Estimates, from a fitted model

For each compound: ML-estimated hardness [GPa]; ML-estimated Debye temperature [K]
Pd₀.₅Ir₀.₅, 1.2 360
Ti₀.₈W₀.₂C, 34 795
Sr2(BO3)(OH), 4.9 364
MnAsS, 3.4 322
HoTl9Te6, 1.1 120
Cs₃N, 0.68 86.5
Ti₀.₅₅Nb₀.₄₅C, 31 840
ScC₀.₆₉₃N₀.₂₉₇, 15 706
Ba₂Al, 1.3 141
Cr₀.₁₄Te₀.₈₆, 1.1 149
TiMn₀.₅₂Fe₁.₄₈, 11 473
Gd0.1Y0.9VO4, 6.6 459